Machine-learning estimates for possibly hypothetical materials:

Crystal & Space group & Method & Remark & Highest optical phonon frequency at Γ [cm-1] \\
\hline
Ra(OH)Br & Pnma & ML-r²SCAN & without LO-TO splitting & 3760 \\